Provenance: each value below was estimated by a machine-learned model emulating the named method, and none was calculated or measured. Some random noise has been added.

Density functional theory with surrogate r2SCAN meta-GGA puts the relaxed work of separation (cost per unit area of detaching the film, with the impurity on the more favourable face) for rock salt-structured CaO(001) coated with Cu(111), with 5.0 nitrogen atoms per square nanometre at the boundary (remark: not checked against measurements) at 0.12 J/m2.
Checked the surrogate r2SCAN meta-GGA relaxed film-substrate work of separation for a layer of Pb(001) on a substrate of Fe2P-structured Pd2Si(10-11) with silicon at a dose of 4.7e14 cm^-2 sandwiched between them (remark: not checked against measurements) and got 0.81 J/m2.
Property: work of separation (relaxed, with the impurity staying on whichever surface gives the lower energy); system: the interface between Ta(110) and Al2O3(100) (β-gallia type) containing chlorine impurities at 1.4e15 cm⁻² (remark: this method failed a lab check: a work of adhesion's change between two substrates); surrogate r2SCAN+rVV10 value: about 0.4 J/m2.
Surrogate r2SCAN meta-GGA predicts the relaxed interfacial work of separation for TiN(001) deposited over a sheet density of 8.9e14 fluorine atoms per cm² on Mo-ended A15-structured Mo3Si(110) (remark: not checked against measurements) to be 0.9 J/m2.
For In(101)/B-ended aluminium diboride-structured TaB2(0001) with manganese impurities at 9.4e14 cm⁻² between film and substrate (remark: this method has passed no lab check, and failed one on pairs that react), the film-substrate work of separation (including relaxation, with the impurity remaining on the surface where it is more stable) at the surrogate r2SCAN+rVV10 level of theory is 3.2 J/m2.
This section concerns Sn(100) in contact with δ-MoN-structured MoN(0001) across an interface containing 9.7 carbon atoms per square nanometre (remark: not checked against measurements), whose work of separation in surrogate r2SCAN meta-GGA is about 0.7 J/m2.
Surrogate r2SCAN meta-GGA predicts the work of separation (relaxed, with the impurity staying on whichever surface gives the lower energy) for a layer of Re(0001) on a substrate of tungsten carbide-structured MoC(10-10) with 9.8 carbon atoms per square nanometre sandwiched between them (remark: not checked against measurements) to be 3.58 J/m2.
For reference, the surrogate r2SCAN+rVV10 work of separation (relaxed separated slabs minus the joined interface, per unit area, with the impurity on its preferred side) for the TiN(001)/ilmenite-structured ZnTiO3(10-14) boundary decorated with a sheet density of 6.2e14 carbon atoms per cm² (remark: this method failed a lab check: a work of adhesion's change between two substrates) is 1.5 J/m2.
Here the separation energy per unit area (after relaxation, impurity kept on the side that minimizes the energy) for the interface between Ru(0001) and Zr-ended aluminium diboride-structured ZrB2(0001) containing hydrogen at a coverage of 1/4 ML (remark: not checked against measurements) is given by surrogate r2SCAN meta-GGA as 3.66 J/m2.
Next is the CuAu(101)/anti-CdI2-structured Nb2C(01-11) stack with oxygen impurities at 3.8e14 cm⁻² between the layers (remark: this method has passed no lab check, and failed one on pairs that react), where surrogate r2SCAN+rVV10 puts the work of separation at 1.5 J/m2.
When the Co(0001)/wolframite-structured MgWO4(010) boundary decorated with a sheet density of 7.3e14 chlorine atoms per cm² (remark: this method failed a lab check: a work of adhesion's change between two substrates) is treated with surrogate r2SCAN+rVV10, the work of adhesion (energy per area to part the interface into relaxed surfaces, leaving the impurity where the energy is lower) is about 0.30 J/m2.
